Rough figures, taken from calculations and perturbed at random

| Crystal | Symmetry | System | Method | Result |
|---|---|---|---|---|
| rock-salt MgO | - | one Ti atom in place of a host Mg atom in the first coordination shell of Ga on the Mg sublattice | approximate HSE06 | energy of the +3/+2 transition above the valence band top 2.8 eV |
| cubic Y2O3 | Ia-3 | N_O-V_O complex | approximate HSE06 | thermodynamic 0/-1 level above the valence band 5 eV |